Task: estimate the ML-RPBE result for the (001) surface of Cd4Ta3O10 [I4/mmm].
Answer: adsorption energy of H by RPBE -0.05 eV

Task: estimate the ML-RPBE result for the (1 3 1) surface plane of orthorhombic intermetallic Mn₅Fe [Cmmm].
Answer: adsorption energy of N by RPBE -1.07 eV